Machine-learning estimates, not calculations

## polar orthorhombic HfO2, Al on Hf's site next to K on Hf's site
ML-estimated HSE06 results
binding energy at E_F = mid-gap: 0.26 eV